Surrogate-model predictions

{"formula": "Fd-3m ScNi2(110) on Cmmm Ta5B6(010)", "xc": "surrogate r2SCAN+rVV10", "interface separation energy [J/m2]": 5.47}
{"formula": "cubic AlP(100)/rhombohedral NaInS2(10-14)", "xc": "surrogate r2SCAN+rVV10", "interface separation energy [J/m2]": 1.07}